ML-r2SCAN+rVV10 predicts that In$_{2}$At$_{6}$Pd$_{3}$Cl$_{4}$ (P2$_{1}$2$_{1}$2$_{1}$, #19) (temp. 300 K) has a median mean free path (MFP) of heat-conducting phonons of 14.2 nm.
ML-r2SCAN+U predicts that Ba$_{2}$Cu$_{3}$F$_{10}$ (C2/m, #12) (temp. 300 K) has a median mean free path (MFP) of heat-conducting phonons of 6.2 nm.
ML-r2SCAN predicts that Sr$_{3}$LaB$_{3}$H$_{6}$O$_{12}$ (P$\bar{6}$2c, #190) (temp. 300 K) has a median mean free path (MFP) of heat-conducting phonons of 10.0 nm.
ML-r2SCAN gives BaMg$_{2}$Ga$_{2}$N$_{4}$ (C2/c, #15) (temp. 300 K) a median mean free path (MFP) of heat-conducting phonons of 67 nm.
ML-r2SCAN predicts that B$_{2}$PoF$_{6}$ (P3$_{1}$, #144) (temp. 300 K) has a median mean free path (MFP) of heat-conducting phonons of 6.5 nm.
ML-r2SCAN+rVV10 predicts that CoNi2Pd3F12 (Immm) (at 300 K) has a median mean free path (MFP) of heat-conducting phonons of 13.9 nm.
ML-r2SCAN+U predicts that CaBiMnLaO$_{6}$ (Pc, #7) (temp. 300 K) has a median mean free path (MFP) of heat-conducting phonons of 8.7 nm.
ML-r2SCAN gives rhenium heptoxide (Re$_{2}$O$_{7}$) (P$\bar{1}$, #2) (temp. 300 K) a median mean free path (MFP) of heat-conducting phonons of 10.3 nm.
ML-r2SCAN+rVV10 predicts that Al$_{21}$Ge$_{2}$Sb$_{7}$P$_{14}$ (P2$_{1}$/m, #11) (temp. 300 K) has a median mean free path (MFP) of heat-conducting phonons of 228 nm.
ML-r2SCAN predicts that PbSnF4 (P1) (at 300 K) has a median mean free path (MFP) of heat-conducting phonons of 7.5 nm.
ML-r2SCAN gives Mn$_{2}$GaY$_{3}$Se$_{8}$ (R$\bar{3}$m, #166) (temp. 300 K) a median mean free path (MFP) of heat-conducting phonons of 54 nm.
ML-r2SCAN gives BaSbF$_{7}$ (P$\bar{1}$, #2) (temp. 300 K) a median mean free path (MFP) of heat-conducting phonons of 4.1 nm.
ML-r2SCAN gives Tb2Si2O7 (P41212) (at 300 K) a median mean free path (MFP) of heat-conducting phonons of 57 nm.
ML-r2SCAN+rVV10 predicts that Ra$_{6}$Te$_{5}$Se (C2/m, #12) (temp. 300 K) has a median mean free path (MFP) of heat-conducting phonons of 34.5 nm.
ML-r2SCAN predicts that MgAl$_{3}$Zn$_{2}$Ga$_{3}$Se$_{12}$ (I$\bar{4}$, #82) (temp. 300 K) has a median mean free path (MFP) of heat-conducting phonons of 130 nm.
ML-r2SCAN+rVV10 predicts that ZnCdGa4Te4S4 (P1) (at 300 K) has a median mean free path (MFP) of heat-conducting phonons of 115 nm.
ML-r2SCAN gives Mg3InGaO6 (R3m) (at 300 K) a median mean free path (MFP) of heat-conducting phonons of 67 nm.
ML-r2SCAN+rVV10 gives Cs2Li2Ag2PoTe2 (P21/m) (at 300 K) a median mean free path (MFP) of heat-conducting phonons of 10.4 nm.
ML-r2SCAN predicts that DyScSnS$_{5}$ (Pmm2, #25) (temp. 300 K) has a median mean free path (MFP) of heat-conducting phonons of 18.9 nm.
ML-r2SCAN+U predicts that Ba$_{2}$FeSi$_{2}$O$_{7}$ (P$\bar{4}$2$_{1}$m, #113) (temp. 300 K) has a median mean free path (MFP) of heat-conducting phonons of 31.7 nm.
ML-r2SCAN+rVV10 gives In3CuBi2Te3Se2 (P-1) (at 300 K) a median mean free path (MFP) of heat-conducting phonons of 16.1 nm.
ML-r2SCAN+rVV10 predicts that La$_{2}$MnTe$_{4}$ (Fd$\bar{3}$m, #227) (temp. 300 K) has a median mean free path (MFP) of heat-conducting phonons of 49 nm.
ML-r2SCAN+rVV10 gives TaAt$_{2}$ (P$\bar{3}$m1, #164) (temp. 300 K) a median mean free path (MFP) of heat-conducting phonons of 42 nm.
ML-r2SCAN+U gives double perovskite La$_{2}$MnTiO$_{6}$ (temp. 300 K) a median mean free path (MFP) of heat-conducting phonons of 46 nm.
ML-r2SCAN+rVV10 gives BaCu$_{2}$SnSeTe$_{3}$ (P1, #1) (temp. 300 K) a median mean free path (MFP) of heat-conducting phonons of 15.1 nm.
ML-r2SCAN+rVV10 predicts that InGaSeO$_{2}$ (Cmc2$_{1}$, #36) (temp. 300 K) has a median mean free path (MFP) of heat-conducting phonons of 64 nm.
ML-r2SCAN gives LuAl(BO$_{3}$)$_{2}$ (R$\bar{3}$, #148) (temp. 300 K) a median mean free path (MFP) of heat-conducting phonons of 52 nm.
ML-r2SCAN predicts that BaMgNi$_{2}$O$_{6}$ (R$\bar{3}$, #148) (temp. 300 K) has a median mean free path (MFP) of heat-conducting phonons of 30.5 nm.
ML-r2SCAN predicts that GdBi$_{3}$O$_{4}$Cl$_{4}$ (Pmm2, #25) (temp. 300 K) has a median mean free path (MFP) of heat-conducting phonons of 13.8 nm.
ML-r2SCAN+rVV10 gives Li$_{8}$SnSb$_{4}$ (R3, #146) (temp. 300 K) a median mean free path (MFP) of heat-conducting phonons of 37 nm.
ML-r2SCAN+U gives BaPtO₃ (barium platinate) (P6₃cm) (evaluated at temperature T = 300 K) a median mean free path (MFP) of heat-conducting phonons of 19.9 nm.
ML-r2SCAN+rVV10 gives Ca$_{3}$H$_{2}$Cd$_{2}$As$_{4}$ (P$\bar{3}$m1, #164) (temp. 300 K) a median mean free path (MFP) of heat-conducting phonons of 21.2 nm.